Estimates for ideal, clean interfaces

AuSn4(010) (Ccce)/WSi2(001) (I4/mmm) by surrogate r²SCAN+rVV10 -> work per unit area to separate the interface into two free surfaces 1.83 J/m²
Pnma NiGe(011) on C2/m Hf2Te(100) by surrogate r²SCAN+rVV10 -> work per unit area to separate the interface into two free surfaces 1.9 J/m²
HfRu(110) (Pm-3m)/Zr(10-10) (P63/mmc) by surrogate r²SCAN+rVV10 -> work per unit area to separate the interface into two free surfaces 3.81 J/m²
Fm-3m Na2O(110) on Amm2 BaTiO3(100) by surrogate r²SCAN+rVV10 -> work per unit area to separate the interface into two free surfaces 1.66 J/m²